Estimated by a model fitted to DFT

ML-predicted DFT-HSE06 run on rutile TiO₂, Y–Mo defect pair (Y(Ti)–Mo(Ti)) finished: E_bind (Mo(Ti)⁺² + Y(Ti)⁻¹ ⇌ (Mo(Ti)-Y(Ti))⁺¹, > 0 is attractive) = 0.15 eV
ML-predicted DFT-r2SCAN run on tetragonal SnO, Mo hopping between interstitial positions, 2+ charge state finished: migration barrier = 0.99 eV
ML-DFT-HSE06 run on hafnon (HfSiO₄), vacancy–Ga defect pair (V(O)–Ga(Hf)) (remark: shallow levels aren't counted) finished: transition level ε(+2/+1) measured from the VBM = 0.11 eV
surrogate DFT-HSE06 run on diamond cubic Si [Fd3̄m, no. 227], Mn–Li defect pair (Mnᵢ–Liᵢ) finished: E_bind (neutral pair from neutral constituents, > 0 is attractive) = 0.49 eV
surrogate DFT-HSE06 run on bixbyite In₂O₃ [Ia3̄, no. 206], Cu–F defect pair (Cuᵢ–F(O)) finished: E_bind (Fermi level at the host's own trapped hole's level, > 0 is attractive) = -0.87 eV
ML-estimated DFT-HSE06 run on quartz-type GeO₂, F–Cu defect pair (Fᵢ–Cuᵢ) finished: E_bind (Cuᵢ⁻¹ + Fᵢ⁻¹ ⇌ (Cuᵢ-Fᵢ)⁻², > 0 is attractive) = -0.09 eV
ML-predicted DFT-HSE06 run on β-Si3N4 [P63/m], Hf on Si's site next to Sr on Si's site finished: E_bind (Fermi energy at the conduction band edge, > 0 is attractive) = -1.45 eV
ML-estimated DFT-HSE06 run on wurtzite AlN, H–C defect pair (Hᵢ–C(Al)) (remark: shallow levels aren't counted) finished: transition level ε(0/−2) measured from the VBM = 4.67 eV